Calculated results with some random noise added

Task: estimate the approximate HSE06 result for Ta on the Hf sublattice and substitutional Y on the Hf site on neighbouring sites in polar orthorhombic HfO2.
Answer: binding energy of the complex formed via Ta_Hf(+1) + Y_Hf(0) → Ta_Hf–Y_Hf(+1) 0.3 eV